Crystal; Symmetry; Functional; Result
Cu-Pt-Zn compound Cu3PtZn4; P4/mmm, no. 123; ML-DFT-r2SCAN; density 10.4 g/cm³
GdOCl (gadolinium oxide chloride); C2/m, no. 12; ML-r2SCAN+U+rVV10; μ_0M_s 0.000 T
RuSi(100) (P213)/ZrSiO4(100) (I41/amd) heterointerface; -; ML-r2SCAN+rVV10 with HSE06 band edges; ΔEc (RuSi relative to ZrSiO4) -1.58 eV
Sc-Zn-In compound Sc3Zn2In; P6/mmm, no. 191; ML-DFT-r2SCAN; density 5.22 g/cm³